formula & symmetry & system & theory & remark & result \\
\hline
MgSnO3 & R-3 & Fe on Sn's site & an ML model of the study of a defect (r2SCAN, against HSE06's band edges, with one trapped carrier's self-interaction removed) & further charges may be stable & defect's formation energy in mid-gap, under the growth that favours it 0.94 eV \\
CsTbP$_4$O$_{12}$ & No. 4 & neutral V$_\text{O}$ center, O-rich & ML-r2SCAN+rVV10 & - & formation energy 4.02 eV \\
Si & No. 141 & dilute limit of Al doping & ML-r²SCAN & - & heat of solution from its element 0.56 eV \\
C15 NpNi$_2$ & - & - & ML-r²SCAN & - & formation energy -0.24 eV per atom \\
SrSn(010) (Cmcm) on top of RbF(100) (Fm$\bar{3}$m) & - & - & ML-r2SCAN+rVV10 with HSE06 band edges & this method failed a lab check & electron barrier 0.38 eV \\
Ti$_3$CoB$_4$ & No. 6 & (13$\bar{1}$) surface plane & ML-RPBE & - & adsorption energy of O by RPBE -2.11 eV \\
bilayer of Nb$_2$PdS$_6$ & - & - & ML-r2SCAN+rVV10 & this method failed a lab check & work of separation 0.350 J/m² \\
Ag$_2$GaAlTe$_4$ & No. 82 & V$_\text{Ag}$ center & ML-r2SCAN+rVV10 with HSE06 band edges & further charges may be stable & transition level above valence band (0/-1) 0.04 eV \\